# Surrogate-model predictions

Formula & Theory & Remark & Estimated optical band gap (Tauc) [eV] \\
\hline
amorphous Si81Cu19 oxide & ML-r²SCAN with HSE06's shift & a learned potential made the glass; this method failed a lab check & 4.9 \\